Crystal, Space group, System, Theory, Remark, Result
AlVO₃, P2₁/m, -, ML-r²SCAN+U, -, effective mass (holes) 8 m_e
CeSnO3, R-3, Nb on Ce's site, "an ML model of the study of a defect (r²SCAN+rVV10, against HSE06's band edges)", further charges may be stable, "defect formation energy E_f (E_F at midgap, most favorable chemical potentials) 1.4 eV"
AgGe2PSe4, Fmm2, -, ML-HSE06, -, estimated bandgap energy 0.7 eV
YMoC, P3̄m1, -, ML-r2SCAN, -, bulk modulus B 123 GPa
GaH₂₉C₃₁N₁₀, C2/c, -, ML-HSE06, -, estimated bandgap energy 4.2 eV
"non-crystalline aluminum titanium silicon niobium oxide (Ti/(Al+Ti+Si+Nb) = 0.39, Si/(Al+Ti+Si+Nb) = 0.14, Nb/(Al+Ti+Si+Nb) = 0.03)", -, -, ML-r2SCAN, a learned potential made the glass, ε(0) 13
"non-crystalline tantalum silicon aluminum titanium oxide (Si/(Ta+Si+Al+Ti) = 0.33, Al/(Ta+Si+Al+Ti) = 0.1, Ti/(Ta+Si+Al+Ti) = 0.08)", -, -, ML-r2SCAN, a learned potential made the glass, form. energy -2.9 eV per atom
La₂N₄CuGe₃, P4mm, (001) surface plane, ML-r2SCAN, -, γ_surf 1.1 J/m2
cubic NiMnSb(111)/monoclinic B₄C(010), -, -, ML-r²SCAN+rVV10, this method failed a lab check, interfacial work of separation 3.6 J/m2
Zr₂GeSb₃, P4/nmm, -, ML-r2SCAN, -, modulus of rigidity 60 GPa
rock salt-structured LiF(110) with a Cr(110) overlayer, -, -, ML-r²SCAN+rVV10, this method failed a lab check, interfacial work of separation 0.7 J/m2
CuCrO₂, P6₃/mmc, -, ML-r2SCAN, -, ε_∞ (r2SCAN) 6.6